Estimated by a model fitted to DFT

| Crystal | Theory | Remark | Work of separation [J/m²] |
|---|---|---|---|
| Pm-3m TmAu(110) on Pm-3n W(110) | ML-r²SCAN+rVV10 | - | 3.58 |
| R-3 CrGeTe3(0001) on R-3m RbSmO2(0001) | ML-r²SCAN+rVV10 | - | 0.39 |
| cubic ScS(100)/cubic BeS(110) | ML-r²SCAN+rVV10 | this method failed a lab check: work of separation | 0.37 |
| tetragonal Hf2Si(101)/monoclinic CuAl(10-1) | ML-r²SCAN+rVV10 | - | 3.44 |
| tetragonal Ti5Si4(001)/rhombohedral Ni3C(10-14) | ML-r²SCAN+rVV10 | - | 4.82 |
| Fm-3m LaSb(100) on P-3m1 HfSe2(0001) | ML-r²SCAN+rVV10 | this method failed a lab check: work of separation | 0.48 |
| cubic ScSe(100)/rhombohedral Sb2Te3(0001) | ML-r²SCAN+rVV10 | this method failed a lab check: work of separation | 0.6 |
| fcc Pb(100)/orthorhombic Ag2BaSnS4(001) | ML-r²SCAN+rVV10 | this method failed a lab check: work of separation | 0.48 |
| ferroelectric orthorhombic ZrO2(100)/orthorhombic Sr3GeO(010) | ML-r²SCAN+rVV10 | - | 1.7 |
| P4/mmm NbIr(100) on Fm-3m Na2O(111) | ML-r²SCAN+rVV10 | this method failed a lab check: work of separation | 1.4 |
| cubic YH2(111)/tetragonal Hf2Si(101) | ML-r²SCAN+rVV10 | - | 2.08 |
| L12 HfIr3(100)/cubic HoTl(110) | ML-r²SCAN+rVV10 | - | 4.14 |